Q: What does ML-r2SCAN+rVV10 give for Co<sub>2</sub>O(AsO<sub>4</sub>) [Pnnm, #58]?
A: The CBM effective mass is 2.8 mₑ.

Q: What does ML-HSE06 with spin–orbit coupling give for the In<sub>0.25</sub>Al<sub>0.5625</sub>Ga<sub>0.1875</sub>As<sub>0.5</sub>Sb<sub>0.5</sub>/MgS<sub>0.375</sub>Te<sub>0.625</sub> heterojunction, coherently strained to (110)-oriented InAs (remark: this method failed a lab check)?
A: The valence band offset (In<sub>0.25</sub>Al<sub>0.5625</sub>Ga<sub>0.1875</sub>As<sub>0.5</sub>Sb<sub>0.5</sub> relative to MgS<sub>0.375</sub>Te<sub>0.625</sub>) is 1.23 eV.

Task: estimate the ML model of a dielectric-dependent hybrid with spin–orbit coupling result for the β-Al<sub>0.5</sub>Ga<sub>1.5</sub>O<sub>3</sub>/β-Al<sub>0.75</sub>In<sub>0.25</sub>GaO<sub>3</sub> heterojunction, coherently strained to (010)-oriented β-Al<sub>0.75</sub>In<sub>0.5</sub>Ga<sub>0.75</sub>O<sub>3</sub> (remark: this method failed a lab check).
Answer: valence band offset (β-Al<sub>0.5</sub>Ga<sub>1.5</sub>O<sub>3</sub> relative to β-Al<sub>0.75</sub>In<sub>0.25</sub>GaO<sub>3</sub>) 0.08 eV

Q: What does ML-r2SCAN+rVV10 give for SrYb<sub>4</sub>Se<sub>5</sub> [C2/m, #12]?
A: The bare plasma frequency ω<sub>pl</sub> is 0.81 eV.

Q: What does ML-r2SCAN give for the point defect V<sub>Se</sub><sup>0</sup> in LiSr<sub>2</sub>AlP<sub>2</sub>Se [P2/m, #10] (Se-rich)?
A: The defect formation energy is 4.98 eV.

Task: estimate the ML-r2SCAN+rVV10 result for Nb<sub>0.96</sub>Mg<sub>0.04</sub>O<sub>1.297</sub>N<sub>0.762</sub> glass (remark: a learned potential made the glass).
Answer: elastic modulus (E) 116 GPa

Q: What does ML-HSE06 give for C<sub>9</sub>H<sub>6</sub>RhN<sub>6</sub>O<sub>2</sub> (02-1) [P-1, #2] (from the bulk band edges)?
A: The IP is 6.33 eV.

Q: What does ML-r2SCAN+rVV10 give for Sc<sub>0.83</sub>Hf<sub>0.17</sub>O<sub>1.057</sub>N<sub>0.352</sub> glass (remark: a learned potential made the glass)?
A: The elastic modulus (E) is 147 GPa.